# Predictions of a model fitted to DFT for real and hypothetical materials

amorphous Se-La-Ti (23 at.% La and 9 at.% Ti, balance Se)
functional: ML-r2SCAN+rVV10
remark: a learned potential made the glass
Young's modulus: 41 GPa

amorphous Si42B38Zn13Pb7 oxide
functional: ML-r2SCAN+rVV10
remark: a learned potential made the glass
Young's modulus: 44 GPa

amorphous B9Te91
functional: ML-r2SCAN+rVV10
remark: a learned potential made the glass
Young's modulus: 19 GPa

amorphous Ge-Se-Ta-Sb (35 at.% Se, 5 at.% Ta and 4 at.% Sb, balance Ge)
functional: ML-r2SCAN+rVV10
remark: a learned potential made the glass
Young's modulus: 46 GPa

amorphous Si45Sn28Na27 oxide
functional: ML-r2SCAN+rVV10
remark: a learned potential made the glass
Young's modulus: 67 GPa

amorphous silicon aluminum zirconium oxide (Si0.64Al0.28Zr0.08O1.86)
functional: ML-r2SCAN+rVV10
remark: a learned potential made the glass
Young's modulus: 78 GPa

amorphous Bi33.7Al6.9O56.4N3
functional: ML-r2SCAN+rVV10
remark: a learned potential made the glass
Young's modulus: 48 GPa

amorphous S-Sb-Ge-Se (27 at.% Sb, 10 at.% Ge and 7 at.% Se, balance S)
functional: ML-r2SCAN+rVV10
remark: a learned potential made the glass
Young's modulus: 18 GPa